Surrogate-model predictions

| crystal | method | remark | work of separation [J/m²] |
|---|---|---|---|
| Tc(0001) [P63/mmc]/Cu3TaSe4(110) [P-43m] junction | ML-estimated r²SCAN+rVV10 | this method failed a lab check: work of separation | 1.44 |
| Ni5Ge3(100) [C2]/SrHCl(001) [P4/nmm] junction | ML-estimated r²SCAN+rVV10 | this method failed a lab check: work of separation | 0.51 |
| NbGe2(10-10) [P6222]/Co2B(101) [I4/mcm] junction | ML-estimated r²SCAN+rVV10 | - | 3.68 |
| P6/mmm BaAg5(0001) on P4/mbm YB4(110) | ML-estimated r²SCAN+rVV10 | - | 2.47 |
| Fm-3m LaBi(100) on P42/m PdS(001) | ML-estimated r²SCAN+rVV10 | this method failed a lab check: work of separation | 1.74 |
| Ni(111) in contact with rock salt-structured NbC(001) | ML-estimated r²SCAN+rVV10 | this method has passed no lab check, and failed one on pairs that react | 3.14 |
| Ti3Al(0001) [P63/mmc]/ZnWO4(110) [P2/c] junction | ML-estimated r²SCAN+rVV10 | this method failed a lab check: work of separation | 3.1 |
| P6/mmm ScB2(0001) on Cmcm VB(111) | ML-estimated r²SCAN+rVV10 | - | 5.93 |
| Ba2TiO4(10-1) [P21/c]/FeSi(110) [P213] junction | ML-estimated r²SCAN+rVV10 | - | 1.47 |
| P21/m Bi2In4S9(100) on P-4m2 AlGaAs2(001) [zincblende (100)] | ML-estimated r²SCAN+rVV10 | - | 0.49 |
| Cd(0001) [P63/mmc]/Ni(100) [Fm-3m] junction | ML-estimated r²SCAN+rVV10 | - | 2.79 |
| V8N(110) [P42/mnm]/CoPt(001) [P4/mmm] junction | ML-estimated r²SCAN+rVV10 | - | 5.08 |
| LiPb(10-11) [R-3m]/AlN(10-10) [P63mc] junction | ML-estimated r²SCAN+rVV10 | this method failed a lab check: work of separation | 1.51 |
| LuPd(110) [Pm-3m]/YNi2(100) [Fd-3m] junction | ML-estimated r²SCAN+rVV10 | - | 2.94 |
| Y5Ge3(10-10) [P63/mcm]/BaF2(110) [Fm-3m] junction | ML-estimated r²SCAN+rVV10 | this method failed a lab check: work of separation | 1.12 |
| LiH(100) [Fm-3m]/InAs(100) [F-43m] junction | ML-estimated r²SCAN+rVV10 | - | 0.45 |
| P213 CoSi(110) on R-3m Bi(01-12) | ML-estimated r²SCAN+rVV10 | - | 1.23 |
| Os(0001) in contact with zircon-structured YVO4(100) | ML-estimated r²SCAN+rVV10 | this method failed a lab check: a work of adhesion's change between two substrates | 1.11 |
| Y2C(0001) [R-3m]/Mg2NF(101) [I41/amd] junction | ML-estimated r²SCAN+rVV10 | this method failed a lab check: work of separation | 1.06 |
| ErMg(111) [Pm-3m]/Cu3Al(100) [Pmmn] junction | ML-estimated r²SCAN+rVV10 | - | 2.74 |
| Cu(100) [Fm-3m]/Ru(10-11) [P63/mmc] junction | ML-estimated r²SCAN+rVV10 | - | 4.22 |
| Dy(10-10) [P63/mmc]/Nb3Si(100) [P42/n] junction | ML-estimated r²SCAN+rVV10 | - | 3.06 |
| P-42m AgIn5Se8(001) on I4/mmm Ba2SnO4(001) | ML-estimated r²SCAN+rVV10 | - | 0.49 |
| BaO2(001) [I4/mmm]/RbLaO2(10-14) [R-3m] junction | ML-estimated r²SCAN+rVV10 | - | 0.92 |